{"compound": "BaGeRu3O9", "space_group": "Pna21", "system": "O vacancy", "method": "ML-hybrid DFT (HSE06)", "remark": "further charges may be stable", "transition level above valence band (+1/0) [eV]": 0.98}
{"compound": "ordered MgSe0.75S0.25", "space_group": "Pmn21, No. 31", "system": "substitutional fluorine on the sulfur site (FS)", "method": "ML-DD-RSH-CAM", "remark": "further charges may be stable", "transition level above valence band (+1/0) [eV]": 3.64}